ML estimates for possibly hypothetical materials (not calculations)

TiSi (P321, no. 150); ML-DFT-r2SCAN; real part of the dielectric function at 633 nm 2
Ba4SbPO (I4mm); ML-r2SCAN+rVV10 and r2SCAN; polaron binding energy E$_{pol}$ (electron) 30 meV